Estimates for ideal, clean interfaces

Pm-3n Mo3Ge(100) on Pm-3m ScPt3(100) by ML-r2SCAN+rVV10 => work of separation per unit area 4.23 J m⁻²
Be (0001) (P63/mmc) covered by NbN (100) (Fm-3m) by ML-r2SCAN+rVV10 => work of separation per unit area 2.12 J m⁻²
AlInAs2 (001) (P-4m2) [zincblende (100)] covered by Pb2OClF (010) (Cmme) by ML-r2SCAN+rVV10 => work of separation per unit area 0.49 J m⁻²
Cu2SiS3 (010) (Cc) covered by AlNbO4 (110) (C2/m) by ML-r2SCAN+rVV10 => work of separation per unit area 1.15 J m⁻²
CuInSe2 (101) (I-42d) covered by ScVO4 (101) (I41/amd) by ML-r2SCAN+rVV10 => work of separation per unit area 0.36 J m⁻²
Immm V3B4(001) on R-3m MgCN2(11-20) by ML-r2SCAN+rVV10 (remark: this method failed a lab check: work of separation) => work of separation per unit area 1.92 J m⁻²
FePt (001) (P4/mmm) covered by TaS2 (0001) (P63/mmc) by ML-r2SCAN+rVV10 => work of separation per unit area 2.34 J m⁻²
NbRh3 (111) (Pm-3m) covered by Ta (110) (Im-3m) by ML-r2SCAN+rVV10 => work of separation per unit area 5.35 J m⁻²
LaAlO3 (01-12) (R-3c) covered by Cs2ZrCl6 (100) (Fm-3m) by ML-r2SCAN+rVV10 => work of separation per unit area 0.63 J m⁻²
SnS2 (0001) (P-3m1) covered by ZnV2O6 (001) (C2/m) by ML-r2SCAN+rVV10 => work of separation per unit area 0.25 J m⁻²
Co2FeSi (110) (Fm-3m) covered by Sc2C (0001) (P-3m1) by ML-r2SCAN+rVV10 => work of separation per unit area 3.73 J m⁻²
Ti3O (10-10) (P-31c) covered by MgAg (110) (Pm-3m) by ML-r2SCAN+rVV10 => work of separation per unit area 2.29 J m⁻²